Estimates, from a fitted model

Columns: ML-estimated Young's modulus [GPa]; ML-estimated Debye temperature [K]
CeS2O8 is 50, 310
Zn₂VNb₂Cl₃O₈ is 73, 330
Rh₄Al₈Tm is 206, 440
Fe₉Al₃N₇ is 214, 490
V₀.₀₃Ti₀.₂₈Cr₀.₆₃₄₈Fe₀.₀₅₅₂C is 369, 780
Ge₁₀.₀₃Cu₀.₅Ni₂.₃₄ is 122, 340
V₀.₉W₀.₁N is 414, 710
hexagonal In₀.₇Ti₁.₃SC (P6₃/mmc) is 162, 410
Cu₂In₂Cr₄O₁₁ is 197, 500
Ni₄Sb₆.₆₄Sn₅.₃₆ is 113, 250
Ce₀.₆Al₀.₄ is 62, 200
Ti3.94Mn0.06ZrC4N is 446, 820
V₀.₉Sn₀.₁ is 167, 410
B₀.₉₄Pd₀.₀₆P is 255, 770
Ba₀.₉₂Ni₄Sb₁.₅₉Sn₁₀.₄₁ is 102, 250
Ta₀.₀₆₆Sc₀.₂₆₄Cu₀.₃₃₅Al₀.₃₃₅ is 156, 390
Ce₀.₄Nd₀.₆B₆ is 286, 700
Cu₀.₉₁Ni₀.₀₉ is 149, 350
Ta₀.₉₇Re₀.₀₃NbCr₂O₈ is 280, 560
Zr₀.₁Ta₀.₉C is 514, 600
AgNi₇ is 181, 400
Ti₂.₉Ni₅.₁B₂ is 254, 500
InSi₂C is 162, 450
Sc0.946Fe3.884Tc0.05Al8 is 198, 550